Crystal & Symmetry & Functional & Result \\
\hline
BaBiAlS4 & P21/m, no. 11 & ML-r2SCAN meta-GGA & r2SCAN gap without the coupling 2.25 eV \\
Rb2WF6 & P-3m1, no. 164 & ML-r2SCAN+U shifted to the HSE06 gap & birefringence at long wavelengths 0.0248 \\